The numbers that follow are not calculations or measurements: all are machine-learned estimates of what the specified method would give. Some random noise has been added.

Based on estimated r2SCAN meta-GGA, the best-site segregation energy (interface minus semiconductor interior) for an interstitial Au atom at the buried interface of Al-covered Si (111) (remark: an idealized interface) is estimated at -4.02 eV.
Modelling an interstitial W atom bound to a dopant-vacancy complex of composition Se2V in diamond cubic Si with estimated HSE06 hybrid DFT, one finds that the neutral-interstitial binding energy is 2.2 eV.
The short answer is that the estimated HSE06 hybrid DFT pairing energy (neutral defects, energy cost of separating the pair) for a defect pair of a Cr-on-Si substitution and Cu at an interstitial site in zircon (ZrSiO4) is about 4.32 eV.
[estimated r2SCAN meta-GGA] The relaxed work of separation (impurity left on the energetically preferred surface) for Sb (0001) on Re-ended ReB2 (0001) (rhenium diboride structure) with C at 0.57 monolayer coverage where the two meet (remark: not checked against measurements) is 1.4 J/m^2.
[estimated r2SCAN meta-GGA] The relaxed interfacial work of separation for Ta (110) on CaF2 (111) (fluorite structure) with B at a dose of 1.1e15 cm^-2 trapped beneath the film (remark: not checked against measurements) is 0.38 J/m^2.
Modelling a substitutional Mg atom at an interface site in the Hf5Si3/Si (111) stack (remark: an idealized interface) with estimated r2SCAN meta-GGA, one finds that the bulk-to-interface segregation energy is -1.9 eV.
Property: binding energy Eb for neutral pair from neutral constituents (> 0 is attractive); system: the manganese–nitrogen complex (Mn_Si–Nᵢ) in Si; estimated HSE06 hybrid DFT value: 1.8 eV.
Note on the vacancy-dopant cluster GeBe2V in diamond cubic silicon: vacancy-dopant cluster binding energy (amount by which the neutral cluster lies below all its isolated neutral parts) with estimated HSE06 hybrid DFT is about 3.6 eV.
The estimated HSE06 hybrid DFT number for the binding energy Eb (energy released on pairing) for neutral pair from neutral constituents of a vacancy on the germanium sublattice complexed with an oxygen-for-silicon substitution in zincblende SiGe (compositionally ordered alloy) is 1.7 eV.
In estimated r2SCAN meta-GGA, the segregation energy (negative when the best interface site is more stable than a site inside the semiconductor) associated with the W interstitial at the buried interface of Rh2Si (Co2Si type)-covered Si (111) (remark: an idealized interface) is -2.40 eV.
Next is substitutional Al on the Si site at the interface of Si (111) with an overlayer of TiAl (remark: an idealized interface), where estimated r2SCAN meta-GGA puts the segregation energy (minimum dopant energy over interface sites minus its energy within the semiconductor) at about -1.21 eV.
Going by estimated HSE06 hybrid DFT, the interstitial binding energy (relative to the existing neutral cluster and a distant neutral interstitial, positive if bound) for the complex formed when an interstitial W atom joins a cluster of four B substituted next to a vacancy in diamond cubic elemental silicon should be 3.8 eV.
Estimated r2SCAN+rVV10 | the interface between Pt (111) and TiSi-ended Ti5Si3 (0001) (Mn5Si3 structure) containing 0.86 ML of F (remark: this method has passed no lab check, and failed one on pairs that react) | work of separation (relaxed, with the impurity staying on whichever surface gives the lower energy) | 0.5 J/m^2
The estimated r2SCAN meta-GGA relaxed separation work for the Cd (0001)/HfO2 (001) (tetragonal zirconia structure) interface with C at 7.9 atoms per nm² (remark: not checked against measurements) is 0.4 J/m^2.
This section concerns the TaIr3/Si (110) interface with the Ga-on-Si substitution (remark: an idealized interface), whose best-site segregation energy (interface minus semiconductor interior) in estimated r2SCAN meta-GGA is -1.27 eV.
